Machine-learning estimates for possibly hypothetical materials (not first-principles results)

With ML-r2SCAN+rVV10, we obtain for Tl3Te4 (I-43d) a net spin moment of 0.000 μB per atom.

Calculations on Ra4PbS5 (I4) with ML-r2SCAN+rVV10 yield an atomic volume of 33.4 Å³ per atom.

Calculations on paratellurite-structured TeO2(101) covered by Re(0001) with ML-r2SCAN+rVV10 (remark: this method failed a lab check) yield an adhesion work (no more than twice the surface energy of the metal) of 1.42 J/m^2.

With ML-r2SCAN meta-GGA, we obtain for AgNiMnS4 (Imma) a current spin polarisation P of 89 %.